Machine-learning estimates, not calculations

estimated r2SCAN+rVV10 predicts that Ga (100) on a TaN (10-11) [P-6m2] substrate has an ideal work of separation of 3.2 J m-2.
estimated r2SCAN+rVV10 gives Fd-3m Ge(110) on Fm-3m Mg2Si(110) an ideal work of separation of 1.7 J m-2.
estimated r2SCAN+rVV10 gives Y2C3 (110) on a LiI (110) substrate (remark: this method failed a lab check: work of separation) an ideal work of separation of 0.8 J m-2.
estimated r2SCAN+rVV10 gives TaP (001) on a BaSiO3 (001) substrate (remark: this method failed a lab check: work of separation) an ideal work of separation of 1.5 J m-2.
estimated r2SCAN+rVV10 predicts that R-3m Y2C(0001) on R-3m RbPrSe2(10-14) (remark: this method failed a lab check: work of separation) has an ideal work of separation of 1 J m-2.
estimated r2SCAN+rVV10 gives CuAu(101) on SrHfO3(001) (orthorhombic perovskite structure) (remark: this method failed a lab check: a work of adhesion's change between two substrates) an ideal work of separation of 1.1 J m-2.
estimated r2SCAN+rVV10 predicts that ScPt (110) on a Sn (101) substrate has an ideal work of separation of 2 J m-2.
estimated r2SCAN+rVV10 gives In (101) on an YIr2 (100) substrate an ideal work of separation of 2.7 J m-2.
estimated r2SCAN+rVV10 predicts that Pm-3m ScPd3(111) on Pm-3m TiRe(111) has an ideal work of separation of 3.8 J m-2.
estimated r2SCAN+rVV10 predicts that CuS (0001) on an YCo5 (0001) substrate has an ideal work of separation of 3.1 J m-2.
estimated r2SCAN+rVV10 gives Ba5Nb4O15 (0001) on an Al5C3N (0001) substrate an ideal work of separation of 0.7 J m-2.
estimated r2SCAN+rVV10 predicts that Fm-3m ScB12(110) on P4/mmm FePt(100) has an ideal work of separation of 4.8 J m-2.
estimated r2SCAN+rVV10 predicts that TlBiS2 (10-14) on a ZnF2 (101) substrate has an ideal work of separation of 0.6 J m-2.
estimated r2SCAN+rVV10 gives Ta3Al2C (100) on a Mo3Si (110) substrate an ideal work of separation of 5 J m-2.
estimated r2SCAN+rVV10 gives Fm-3m RbH(100) on Fd-3m Si(100) an ideal work of separation of 0.8 J m-2.
estimated r2SCAN+rVV10 predicts that YB12 (110) on a SnTe (110) substrate (remark: this method failed a lab check: work of separation) has an ideal work of separation of 1.4 J m-2.
estimated r2SCAN+rVV10 gives BaSiN2 (010) on a K2SO4 (001) substrate an ideal work of separation of 0.8 J m-2.
estimated r2SCAN+rVV10 predicts that Sn (101) on a MnPt (110) substrate has an ideal work of separation of 2.4 J m-2.
estimated r2SCAN+rVV10 gives CoAl (110) on an Al (111) substrate an ideal work of separation of 3.1 J m-2.
estimated r2SCAN+rVV10 predicts that TiRe (100) on a KPrTe2 (10-14) substrate (remark: this method failed a lab check: work of separation) has an ideal work of separation of 1.8 J m-2.
estimated r2SCAN+rVV10 predicts that HgPo (100) on a MnO (100) substrate (remark: this method failed a lab check: work of separation) has an ideal work of separation of 0.9 J m-2.
estimated r2SCAN+rVV10 predicts that AlTi4N3 (0001) on a ZnSiN2 (010) substrate (remark: this method failed a lab check: work of separation) has an ideal work of separation of 3.8 J m-2.
estimated r2SCAN+rVV10 predicts that Pm-3m BaZrO3(100) on P63/mmc Sc2O2S(0001) has an ideal work of separation of 1.4 J m-2.
estimated r2SCAN+rVV10 gives P4/nmm CaHBr(001) on P63mc MgTe(11-20) an ideal work of separation of 0.2 J m-2.